Sc2Ni4Al3 in #64 by ML-r2SCAN → cohesion energy calculated with SO coupling 4.71 eV atom⁻¹
BaSnCl6 in #5 by ML-r²SCAN + SOC → linear-in-k valence-band spin-splitting parameter 0.0776 eV Å
orthorhombic Y4C5(010) on a cubic TiN(100) substrate by ML-r²SCAN+rVV10 → contact potential difference Φ(film) − Φ(substrate) 0.26 eV
ScTiIrZn in F-43m by ML-r2SCAN → reflectivity at the dip wavelength 35.0 %
CaBMnO(AsO4)2 in Pnma by ML-r²SCAN+U shifted to the HSE06 gap → direct absorption edge (α = 1 μm⁻¹) 3.41 eV
Sr2In4Ga3Al in #115 by ML-r2SCAN → optical absorption per unit volume of a small spherical particle in water between 400 and 700 nm 9.9 μm²/μm³
La6CAs2 in #14 by ML-r²SCAN+rVV10 → elastic modulus (E) 61 GPa
Sm3NiInS7 in #173 by ML-r2SCAN → maximum phonon frequency 369 1/cm
ScNiPtZn in I-4m2 by ML-r2SCAN → unscreened intraband plasma energy 5.20 eV
Al6Zn4Ga25Ag5 in #63 by ML-r2SCAN → Im ε_inter at ħω = 1.5 eV 55.4
Sr3LaFe2V2O12 in #1 by ML-r²SCAN+U → magnetic moment 0.007 Bohr magnetons per atom
SrFe3Te4 in #8 by ML-r²SCAN+U and HSE06 → summed IR intensity ΣI_IR 1034 km/mol
tetragonal As2O5, niobium dopant on an arsenic site (Nb_As) by ML-HSE06 (remark: further charges may be stable) → transition level ε(0/-1) measured down from the CBM 0.01 eV
MgBeS2(0 0 1) surface in #31 by ML-r²SCAN+rVV10 → predicted energy gap at the surface 3.55 eV
BaHfSi4O10 in #130 by ML-HSE06 → predicted minimum direct band gap 2.90 eV
K8Ag4InGa3As8 in #148 by ML-r²SCAN+rVV10 → cohesive energy Ec 2.83 eV atom⁻¹